Machine-learning estimates, not calculations

At the surrogate r2SCAN+rVV10 level, CrB(111) with a Ti3InN(100) overlayer shows a work of separation of 4.01 J/m². According to surrogate r2SCAN+rVV10, Sr(0001) with a MoSi2(101) overlayer has a work of separation of 2.14 J/m².